Within ML-r²SCAN+rVV10, CoC$_2$PO$_4$NH$_6$ in P$\bar{1}$ is found to have an electron effective mass of 33 m0.